ML-DFT (r2SCAN) predicts that CuPbSe (P2/m, #10) has a cohesive energy per atom of 3.29 eV/atom.

ML-hybrid DFT (HSE06) predicts that Cu$_{2}$NiO$_{3}$ (Pmmn, #59) has an index of refraction of 2.35.